ML-r2SCAN predicts that amorphous Al58Ge19In17Mg6 oxide (remark: a learned potential made the glass) has a dielectric constant κ (static) of 10.